Learned estimates of DFT results (not simulated directly)

| Formula | Symmetry | System | Theory | Remark | Transition level above valence band (0/-1) [eV] |
|---|---|---|---|---|---|
| Cd₂Ti₃O₈ | C2/m | Tb on the Ti site | ML-r2SCAN with HSE06 band edges | further charges may be stable; 4f levels left out | 0.75 |
| NaCaSiO₃(OH) | P2₁ | N on the O site | ML-DD-RSH-CAM | further charges may be stable | 4.23 |